Machine-learning estimates for materials that may not exist.

ML-r2SCAN+rVV10 with HSE06 band edges predicts that Fd-3m CoCr2O4(100) on Pa-3 SrN2O6(100) has a valence band lineup (CoCr2O4 measured from SrN2O6) of 2.48 eV.
ML-r2SCAN+rVV10 with HSE06 band edges gives Sr2B2O5(101) (P2_1/c) grown on SiO2(110) (I-42d) a valence band lineup (Sr2B2O5 measured from SiO2) of 2.00 eV.
ML-r2SCAN+rVV10 with HSE06 band edges gives AlGaN2(110) (Pmc2_1) [wurtzite (10-10)] grown on Se(10-10) (P3_121), coincidence cell 2 a valence band lineup (AlGaN2 measured from Se) of -1.22 eV.
ML-r2SCAN+rVV10 with HSE06 band edges gives I4/mmm K2HgO2(001) on Pnma YAlO3(100) a valence band lineup (K2HgO2 measured from YAlO3) of 1.70 eV.
ML-r2SCAN+rVV10 with HSE06 band edges gives F-43m GaN(110) on F-43m YNiBi(100) a valence band lineup (GaN measured from YNiBi) of -2.30 eV.
ML-r2SCAN+rVV10 with HSE06 band edges gives ZnSiN2(010) (Pna2_1) grown on Si(110) (Fd-3m), coincidence cell 3 a valence band lineup (ZnSiN2 measured from Si) of -2.40 eV.
ML-r2SCAN+rVV10 with HSE06 band edges predicts that SrO2(001) (I4/mmm) grown on Ge(111) (Fd-3m), coincidence cell 2 has a valence band lineup (SrO2 measured from Ge) of -1.54 eV.
ML-r2SCAN+rVV10 with HSE06 band edges predicts that CaF2(110) (Fm-3m) grown on MoTe2(0001) (P6_3/mmc) has a valence band lineup (CaF2 measured from MoTe2) of -3.89 eV.
ML-r2SCAN+rVV10 with HSE06 band edges predicts that GaS(0001) (P6_3/mmc) grown on SrTiO3(110) (Pm-3m) has a valence band lineup (GaS measured from SrTiO3) of 1.07 eV.
ML-r2SCAN+rVV10 with HSE06 band edges predicts that Fm-3m BaF2(111) on R-3 ZnPtF6(01-12) has a valence band lineup (BaF2 measured from ZnPtF6) of -0.26 eV.
ML-r2SCAN+rVV10 with HSE06 band edges predicts that ZnTe(110) (F-43m) grown on BaTiO3(11-20) (R3m) has a valence band lineup (ZnTe measured from BaTiO3) of 2.82 eV.
ML-r2SCAN+rVV10 with HSE06 band edges gives Zn3P2(100) (P4_2/nmc) grown on CaCN2(11-20) (R-3m) a valence band lineup (Zn3P2 measured from CaCN2) of 2.20 eV.
ML-r2SCAN+rVV10 with HSE06 band edges predicts that I-42m NiSi3P4(102) on C2221 Y3TaO7(100) has a valence band lineup (NiSi3P4 measured from Y3TaO7) of 3.10 eV.
ML-r2SCAN+rVV10 with HSE06 band edges predicts that Pmn21 Cu2MgSiS4(010) on Fd-3m C(111) has a valence band lineup (Cu2MgSiS4 measured from C) of 0.32 eV.
ML-r2SCAN+rVV10 with HSE06 band edges gives PdSe2(001) (Pbca) grown on NaMgAs(001) (P4/nmm) a valence band lineup (PdSe2 measured from NaMgAs) of -0.33 eV.
ML-r2SCAN+rVV10 with HSE06 band edges predicts that Fm-3m AgBr(110) on P4/nmm LaSF(001) has a valence band lineup (AgBr measured from LaSF) of 0.82 eV.